Estimates, from a fitted model

# ML-estimated lattice parameter a [ångströms]
Ce2S0.98Se0.02O2 (P-3m1, #164) | 4.005
SrCo3N (Pm-3m, #221) | 4.171
BaAlBO3H2 (P-62c) | 7.32
Ba8Sb4H2S (I4/mmm, #139) | 5.341
Sc(TeSn)6 (P6/mmm, #191) | 7.34
Pr11Mn3N18 (R-3) | 7.96
Al0.96Ga0.04As0.56Sb0.44 (F-43m, #216) | 6.012
LaInNi11 (I4/mmm, #139) | 6.87
LuFe0.9Mn0.1O3 (P63cm, #185) | 6.228
PrHfFe11 (I4/mmm, #139) | 9.10
Ce2Zr5Sc2Ti (P4/mbm, #127) | 7.45
Sr2MnO2Cu1.455Co0.045S2 (I4/mmm, #139) | 3.969
Sr2GdMoO6 (Fm-3m, #225) | 7.02
BaCa2Si2 (I4/mmm, #139) | 5.161
RbTl5Te3 (P42/mnm) | 10.97
Zn2Sb (P-62m, #189) | 6.40
Ti3Rh0.1Au0.9 (Pm-3n) | 5.297
YZn20Ir2 (Fd-3m, #227) | 11.87
Sr2Mn2Sb2O (P63/mmc, #194) | 4.485
CeCoSbO (P4/nmm, #129) | 4.113
AlCeRh2 (Fm-3m) | 6.100
SrC2S2(OF)6 (R-3, #148) | 5.790
Ce0.21Ca0.79B6 (Pm-3m) | 5.319
V7O8 (P3121, #152) | 5.073